Compound, Symmetry, System, Method, Remark, Result
face-centered cubic Rh, -, dilute solid solution of arsenic, ML-DFT-r2SCAN, -, enthalpy of dissolution of the solute from its elemental form -0.21 eV
amorphous Ta0.6Dy0.4O2.1 on Si3Ge, -, -, ML-r²SCAN with hybrid band edges, a learned potential made the glass; this method failed a lab check; 4f levels left out, ΔE_c (insulator relative to the semiconductor) 1.29 eV
Zr6Cu5Sn4O25, R-3, -, ML-DFT-HSE06, -, estimated E_gap 3.49 eV
monoclinic Zn₃Mo₂O₉(102̄) with a perovskite CaSnO₃(010) overlayer, -, -, ML-r²SCAN+rVV10 with HSE06 band edges, -, valence-band edge of the film above that of the substrate -0.22 eV
monoclinic MgV₂BrO₇, "P2₁, no. 4", -, ML-r²SCAN+U, -, estimated E_gap 1.22 eV
monoclinic Sc₃InSe₆, "C2/m, no. 12", -, ML-r²SCAN+rVV10, -, m_h 0.52 m_e
triclinic C₃₀H₂₄CuN₆O₁₀S₂, "P1̄, no. 2", -, ML-r²SCAN+rVV10, -, electron effective mass 18.6 m_e
triclinic C₁₀H₇Cl₂NO, "P1̄, no. 2", -, ML-r²SCAN+rVV10, -, electron effective mass 6.0 m_e